formula; space group; system; theory; remark; result
interface of In₀.₅₆₂₅Al₀.₁₈₇₅Ga₀.₂₅As₀.₉₃₇₅P₀.₀₆₂₅ with In₀.₉₃₇₅Al₀.₀₆₂₅As₀.₆₈₇₅P₀.₃₁₂₅ on a (110) InP substrate; -; -; ML-HSE06+SOC; this method failed a lab check; conduction band step from In₀.₅₆₂₅Al₀.₁₈₇₅Ga₀.₂₅As₀.₉₃₇₅P₀.₀₆₂₅ to In₀.₉₃₇₅Al₀.₀₆₂₅As₀.₆₈₇₅P₀.₃₁₂₅ -0.07 eV
HgCsAs; P6̄m2, hexagonal; -; ML-HSE06; -; predicted bandgap 0.10 eV
Y₄AsPS₂; P2/m, monoclinic; (100) slab; ML-RPBE; -; energy of adsorption of OH (GGA-RPBE) -1.19 eV
Cs3KNp2Te6; C2; -; ML-r²SCAN+rVV10; -; ΔH_f -1.28 eV/atom
AgPd₆Mo₂; P6̄m2, hexagonal; -; ML-r2SCAN; -; predicted bandgap 0.00 eV
In₃Ag₂La; Immm, orthorhombic; -; ML-r2SCAN; -; rigidity modulus 27.3 GPa
MoTi₄Te₄; I4/m, tetragonal; -; ML-PBEsol; -; resistivity ρ at 300 K 106 uOhm cm
CsLaWTe4; Pbcm; temperature: 300; ML-r2SCAN; -; isotopically pure average lattice thermal conductivity at 300 K (r2SCAN, BTE) 0.54 W/m-K
Pt₃₅PbS₃₆; Pmm2, orthorhombic; Nd(Pt); ML-DD-RSH-CAM; "further charges may be stable; 4f levels left out"; (+1/0) charge transition level above the VBM 1.20 eV
Rb2SnCl4; Pnma; (001) surface; ML-r²SCAN+rVV10; -; surface energy per unit area 0.20 J m-2
V3ZrZn2; Cmmm; -; ML-r2SCAN; -; plasma frequency 2.31 eV
Ir₂Ti₈Y₃Gd₃O₂₈; Fdd2, orthorhombic; -; ML-r²SCAN+U; -; rigidity modulus 83 GPa
MgBi₂O₆; Pbcn, orthorhombic; Oᵢ; ML-HSE06; further charges may be stable; (0/-1) charge transition level above the VBM 1.84 eV
Ga₂Ta₃Li₉Sr₆N₁₄; P1, triclinic; -; ML-r2SCAN; -; hole eff. mass 3.4 mₑ
2L-TaCoTe₄; -; -; ML-r²SCAN+rVV10; this method failed a lab check; interfacial work of separation 0.357 J m-2
Nb; Im3̄m, cubic; Hf in dilute solid solution; ML-r2SCAN; -; ΔH_sol (elemental solute reference) 0.28 eV
Sn₆MoTl₂Na; Fm3̄m, cubic; -; ML-HSE06; -; predicted bandgap 0.00 eV
interface of Al₀.₇₅In₀.₂₅As with Cd₀.₇₅Hg₀.₂₅S on a (001) InP substrate; -; -; ML-HSE06+SOC; this method failed a lab check; conduction band step from In₀.₂₅Al₀.₇₅As to Hg₀.₂₅Cd₀.₇₅S -1.08 eV
Sr3Mg2Pd16Au3; P-6m2; -; ML-r2SCAN; -; plasma frequency 3.19 eV
interface of Na₀.₅K₀.₅TaO₃ with KTaO₃ on a (001) SrTiO₃ substrate; -; -; an ML model of a dielectric-dependent hybrid+SOC; this method failed a lab check; valence band step from KTaO₃ to K₀.₅Na₀.₅TaO₃ 0.01 eV
AuIn₂ (111)/ML phosphorene; -; -; ML-r²SCAN+rVV10 with HSE06 band edges; this method failed a lab check; n-type Schottky barrier height 0.37 eV
TcTi₂Mg₆Cs₅O₁₆; C2/m, monoclinic; -; ML-r2SCAN; -; m_e* 10.7 mₑ
Nb₁₁Ta; Immm, orthorhombic; -; ML-HSE06; -; predicted bandgap 0.00 eV
Zn₃Cu₂Sc₃; P6̄2m, hexagonal; -; ML-r2SCAN; -; plasma frequency 4.13 eV
Ac10O10TeSe4; P-3m1; (01-13) surface; ML-r2SCAN; -; surface energy per unit area 0.70 J m-2
CaSrBa₄; P2/m, monoclinic; (103) slab; ML-r2SCAN; -; meta-GGA (r2SCAN) adsorption energy for *H -0.77 eV
Ni₄Ca₂Ge₃P; P4mm, tetragonal; (001) slab; ML-r2SCAN; -; electron work function 2.31 eV
Cd₄ZnBe₃Mg₁₂Te₂₀; P2, monoclinic; Sb(Te), growth conditions giving the lowest defect formation energy; ML-r²SCAN with HSE06 band edges; further charges may be stable; formation energy for E_F in the middle of the band gap 0.87 eV
Sc₂Co₂UC; I4/mmm, tetragonal; -; ML-r2SCAN; -; plasma frequency 2.54 eV
NaH₄F₅; I4₁/a, tetragonal; (001) slab, from the bulk band edges; ML-HSE06; -; ionization potential (IP) 10.65 eV
InNb2O4; Pbcm; -; ML-HSEsol; -; predicted bandgap 0.00 eV
Ti₂BaO₄; Immm, orthorhombic; -; ML-HSE06; -; predicted bandgap 0.56 eV